Compound	Symmetry	Functional	Log moment slope with log volume
TaMn4PPd2Pt12	Pm, No. 6	ML-r2SCAN	0.40
Ge6FeGa5	Immm, No. 71	ML-r2SCAN	1.67
MnW	P4/nmm, No. 129	ML-r2SCAN	1.32
S16H28Cl6MnN4	P-1, No. 2	ML-r2SCAN+rVV10	0.01
TaVCO6	P-31c, No. 163	ML-r2SCAN+U	0.20
Co2Ti3O8	C2/m, No. 12	ML-r2SCAN	0.06
La2Ni8P	Amm2	ML-r2SCAN	3.86
TiCoPtZn	F-43m	ML-r2SCAN	1.06
Zr2Ti3CrTe12	Cmmm, No. 65	ML-r2SCAN+rVV10	0.38
Ba2Cu(PO4)2	C2/m, No. 12	ML-r2SCAN	0.04
CuNi2As	Fm-3m, No. 225	ML-r2SCAN	3.40
V6CrPt	Amm2	ML-r2SCAN	10.02